formula	symmetry	system	functional	remark	result
ZnBeSe₂	Cm, #8	zinc-site gallium	ML-r2SCAN+rVV10 with HSE06 band edges	further charges may be stable	(0/1−) defect level above the top of the valence band 2.7 eV
NiTa₂O₆	P4₂/mnm, #136	(100) face, from the bulk band edges	ML-r2SCAN+U	-	valence band maximum below the vacuum level 8.4 eV
YTaO₄(010) with a Cr(110) overlayer	-	-	ML-r2SCAN+rVV10 with HSE06 band edges	-	Schottky barrier Φn 1.1 eV
Cs₆CuH₂I₅	R3̄m, #166	-	ML-HSE06 hybrid DFT	-	predicted band gap 3.7 eV
BaSnO₃–LaGa₀.₂₅Sc₀.₇₅O₃ heterointerface (substrate: KTa₀.₅Nb₀.₅O₃(001))	-	-	an ML model of a dielectric-dependent hybrid with spin–orbit coupling	this method failed a lab check	hole barrier from BaSnO₃ into LaGa₀.₂₅Sc₀.₇₅O₃ -0.7 eV
PtSn on amorphous Al2O3	-	-	ML-r2SCAN meta-GGA	a learned potential made the glass	work per unit area to separate the interface without relaxation 0.5 J m⁻²
non-crystalline Si-S (39 at.% S, balance Si)	-	-	ML-r2SCAN+rVV10	a learned potential made the glass	gravimetric density 2.3 g/cm^3
CaMg₂Sb₂(0001)/MgO(100) heterostructure	-	-	ML-r2SCAN+rVV10 with HSE06 band edges	-	hole barrier from CaMg₂Sb₂ into MgO 3.7 eV